Machine-learning estimates, not calculations

Within surrogate r2SCAN+rVV10, hexagonal close-packed Lu (10$\bar{1}$0) grown on tetragonal Ag$_{2}$BaGeS$_{4}$ (100) (remark: this method failed a lab check: work of separation) is found to have a work of separation of 2.7 J/m2.
Within surrogate r2SCAN+rVV10, cubic TaC (100) grown on hcp Er (0001) is found to have a work of separation of 3 J/m2.
Within surrogate r2SCAN+rVV10, orthorhombic perovskite YScO$_{3}$ (110) grown on orthorhombic LaGaO$_{3}$ (110) is found to have a work of separation of 3.4 J/m2.
Within surrogate r2SCAN+rVV10, P-421m BaSe3(001) on R-3c LaAlO3(01-12) is found to have a work of separation of 0.5 J/m2.
Pnma Nb2C(011) on I41/amd TbVO4(110) was studied in surrogate r2SCAN+rVV10 (remark: this method failed a lab check: work of separation), where its work of separation equals 2 J/m2.
trigonal Zr$_{5}$Te$_{6}$ (10$\bar{1}$1) grown on tetragonal CuGaTe$_{2}$ (110) was studied in surrogate r2SCAN+rVV10 (remark: this method failed a lab check: work of separation), where its work of separation equals 0.7 J/m2.
fluorite-type PtIn$_{2}$ (111) grown on tetragonal Si$_{3}$Ge (110) [diamond structure (100)] was studied in surrogate r2SCAN+rVV10 (remark: this method failed a lab check: work of separation), where its work of separation equals 1.8 J/m2.
Within surrogate r2SCAN+rVV10, cubic HfW$_{2}$ (100) grown on cubic GaP (100) (remark: this method failed a lab check: work of separation) is found to have a work of separation of 4.6 J/m2.
monoclinic ZrS$_{3}$ (001) grown on trirutile-type MgTa$_{2}$O$_{6}$ (101) was studied in surrogate r2SCAN+rVV10, where its work of separation equals 0.2 J/m2.
P63/mmc Zr(10-11) on Fddd Ag2SO4(001) was studied in surrogate r2SCAN+rVV10 (remark: this method failed a lab check: work of separation), where its work of separation equals 3.7 J/m2.
Within surrogate r2SCAN+rVV10, Pnma BaH2(001) on I4/mmm Bi2O2Se(112) is found to have a work of separation of 0.9 J/m2.
Within surrogate r2SCAN+rVV10, hexagonal MoN (10$\bar{1}$0) grown on polar orthorhombic ZrO$_{2}$ (100) (remark: this method failed a lab check: work of separation) is found to have a work of separation of 1.8 J/m2.
Within surrogate r2SCAN+rVV10, R32 Ni3S2(10-11) on C2/m Ni3Sn4(100) is found to have a work of separation of 2.1 J/m2.
Within surrogate r2SCAN+rVV10, B1 ThSe (100) grown on hexagonal AuSn (10$\bar{1}$1) is found to have a work of separation of 1.6 J/m2.
Within surrogate r2SCAN+rVV10, P4/mmm PdHg(101) on Pm-3m TbHg(110) is found to have a work of separation of 2.2 J/m2.
Within surrogate r2SCAN+rVV10, rhombohedral Bi (01$\bar{1}$2) grown on hexagonal Ti (0001) is found to have a work of separation of 2.7 J/m2.
Within surrogate r2SCAN+rVV10, MgCu2-type HfMo$_{2}$ (110) grown on β-TeO$_{3}$ (01$\bar{1}$2) (remark: this method failed a lab check: work of separation) is found to have a work of separation of 7.6 J/m2.
Fm-3m PbS(100) on I-42d MgGeP2(001) was studied in surrogate r2SCAN+rVV10, where its work of separation equals 0.8 J/m2.
F-43m GaAs(110) on R-3m La2GeI2(0001) was studied in surrogate r2SCAN+rVV10, where its work of separation equals 0.2 J/m2.
Within surrogate r2SCAN+rVV10, hexagonal NbSi$_{2}$ (0001) grown on full-Heusler Co$_{2}$MnSn (110) is found to have a work of separation of 3.7 J/m2.
Within surrogate r2SCAN+rVV10, Cmcm ScSi(010) on F-43m YNiBi(110) (remark: this method failed a lab check: work of separation) is found to have a work of separation of 1.9 J/m2.
monoclinic Pd$_{7}$Se$_{2}$ (001) grown on tetragonal HfH$_{2}$ (101) was studied in surrogate r2SCAN+rVV10, where its work of separation equals 2.6 J/m2.
Within surrogate r2SCAN+rVV10, tetragonal Ti$_{4}$O$_{5}$ (100) grown on orthorhombic K$_{2}$PtS$_{2}$ (011) (remark: this method failed a lab check: work of separation) is found to have a work of separation of 0.7 J/m2.
Within surrogate r2SCAN+rVV10, cubic HoTe (100) grown on cubic HfN (100) is found to have a work of separation of 1.3 J/m2.
Within surrogate r2SCAN+rVV10, γ-Ni (111) grown on cubic InAs (110) (remark: this method failed a lab check: work of separation) is found to have a work of separation of 2.1 J/m2.
monoclinic TaTe$_{2}$ (20$\bar{1}$) grown on cubic LuS (100) was studied in surrogate r2SCAN+rVV10, where its work of separation equals 1 J/m2.
cubic VN (100) grown on orthorhombic Zr$_{3}$AlN (001) was studied in surrogate r2SCAN+rVV10, where its work of separation equals 2.9 J/m2.
C2/c ZrMo2O8(001) on I41/amd LuVO4(100) was studied in surrogate r2SCAN+rVV10, where its work of separation equals 0.6 J/m2.
Im-3m Ta(100) on R-3c Ti2O3(01-12) was studied in surrogate r2SCAN+rVV10, where its work of separation equals 2.8 J/m2.
ZrN (110) with a Ba (110) overlayer was studied in surrogate r2SCAN+rVV10 (remark: this method has passed no lab check, and failed one on pairs that react), where its work of separation equals 2 J/m2.
Within surrogate r2SCAN+rVV10, hexagonal Zn (10$\bar{1}$0) grown on monoclinic InTaO$_{4}$ (010) (remark: this method failed a lab check: work of separation) is found to have a work of separation of 1 J/m2.
Within surrogate r2SCAN+rVV10, tetragonal NbP (103) grown on A-Nd$_{2}$O$_{3}$ (0001) (remark: this method failed a lab check: work of separation) is found to have a work of separation of 1.3 J/m2.